Task: estimate the ML-r2SCAN+rVV10 with HSE06 band edges result for a R-3m BaSiF₆ (11-20)/P6₃/mmc BaAgP (11-20) stack.
Answer: VBO (BaSiF₆ relative to BaAgP) -6.81 eV

Task: estimate the ML model of a dielectric-dependent hybrid + spin-orbit coupling result for the LaSc₀.₇₅Al₀.₂₅O₃/KSb₀.₂₅Ta₀.₇₅O₃ heterojunction, strained to LaAl₀.₂₅Sc₀.₇₅O₃ (001) (remark: this method failed a lab check).
Answer: CBO (KTa₀.₇₅Sb₀.₂₅O₃ relative to LaAl₀.₂₅Sc₀.₇₅O₃) -2.49 eV

Task: estimate the ML-r2SCAN+rVV10 with HSE06 band edges result for a P4/nmm CaHI (001)/R-3m LaCuO₂ (11-20) stack, fit 2.
Answer: VBO (CaHI relative to LaCuO₂) -1.93 eV

Task: estimate the ML-r2SCAN+rVV10 result for amorphous In42Zn35Sn23 oxide (remark: a learned potential made the glass).
Answer: mass density 6.49 g/cc

Q: What does ML-r2SCAN+rVV10 give for NiAl (110) deposited on SiO₂ (110) (rutile type) (remark: this method failed a lab check)?
A: The separation work is 0.91 J m-2.

Task: estimate the ML-r2SCAN+rVV10 result for amorphous Hf52Si34Zr14 oxide (remark: a learned potential made the glass).
Answer: Young's modulus 111 GPa

Task: estimate the ML-hybrid DFT (HSE06) result for the (110) surface of Zn2MnO4 (space group P4322) (from the bulk band edges).
Answer: ionisation energy 7.12 eV

Task: estimate the ML-r2SCAN+rVV10 result for Ni (111) deposited on TiSi₂ (010) (C54 type) (remark: this method failed a lab check).
Answer: separation work 4.13 J m-2

Q: What does ML-r2SCAN+rVV10 give for Hf-Al-Zr-O glass (cation ratio Hf:Al:Zr = 56:22:22) (remark: a learned potential made the glass)?
A: The ΔE_form is -3.61 eV per atom.

Q: What does ML-r2SCAN+rVV10 with HSE06 band edges give for Hf (0001) deposited on thortveitite-structured Y₂Si₂O₇ (110)?
A: The n-type Schottky barrier height is 1.61 eV.

Task: estimate the ML-DFT (r2SCAN) result for a neutral Zn-site vacancy in tetragonal TiAl₃Zn₁₂ (space group #123) (Zn-rich).
Answer: ΔEf 0.11 eV

Q: What does ML-r2SCAN+U give for monoclinic Cd₂TiF₈ (space group #12)?
A: The high-frequency dielectric constant ε∞ is 2.63.

Q: What does ML-DFT (r2SCAN) give for orthorhombic Mo₄Co₃Si₅ (space group #38)?
A: The ωp is 1.98 eV.

Q: What does ML-r2SCAN+rVV10 with HSE06 band edges give for the Cmcm TiSi₂ (010)/R-3c Al₂O₃ (01-12) interface (remark: this method failed a lab check)?
A: The n-type Schottky barrier height is 3.33 eV.

Q: What does ML-DFT (r2SCAN) give for the (011) surface of C17H13NOS2 (space group P-1)?
A: The E_surf is 0.04 J m-2.

Q: What does ML-r2SCAN+rVV10 give for the (010) facet of orthorhombic ThFe₂Te₃ (space group #71)?
A: The E_surf is 0.43 J m-2.